Neural-network predictions for real and hypothetical materials (not calculations):

Formula; Space group; Functional; Highest plasma frequency ω_p in any direction [eV]
CdCu2Pr2; C2/m; ML-r2SCAN; 3.47
Ni5Nb4ZrAs5; R3m; ML-r2SCAN; 1.85
La2Mg6IrPt17Au8; Fmmm; ML-r2SCAN; 3.61
Au2Pt3Pd6Hf4Y6; Fmm2; ML-r2SCAN; 3.48
Ca2Pd3AgGa4; P-4m2; ML-r2SCAN; 5.70
Y6SnAs2Te3; C2/m; ML-r²SCAN+rVV10; 3.78
AlIr4Mg3Y16; R3m; ML-r2SCAN; 1.39
Ca6Hg2Se; P-62m; ML-r2SCAN; 3.41